Q: What does ML-r2SCAN+rVV10 give for Ag3CdI3 (space group #12)?
A: The estimated band-gap energy is 1.12 eV.